Values estimated by a neural network for real and hypothetical materials

CuHf(NH3)2(OH)6 (P-1) was studied in ML-r2SCAN+rVV10, where its vib. free energy (600 K) equals 128 meV per atom. Within ML-r2SCAN, Mg2AlSc3Se8 (R-3m) is found to have a vib. free energy (600 K) of -152 meV per atom. Within ML-r2SCAN, Co2Ge3Te (P-3) is found to have a vib. free energy (600 K) of -144 meV per atom. Within ML-r2SCAN, Ra5(AsO4)3F (P63/m) is found to have a vib. free energy (600 K) of -106 meV per atom. MnCd3Si3As2S8 (I4/mcm) was studied in ML-r2SCAN+rVV10, where its vib. free energy (600 K) equals -131 meV per atom. Within ML-r2SCAN+rVV10, Rb2ZrP2 (Ibam) is found to have a vib. free energy (600 K) of -199 meV per atom. FrLi2Cl3 (Pbcn) was studied in ML-r2SCAN+rVV10, where its vib. free energy (600 K) equals -173 meV per atom. Within ML-r2SCAN, IrGe4 (I4/mmm) is found to have a vib. free energy (600 K) of -169 meV per atom.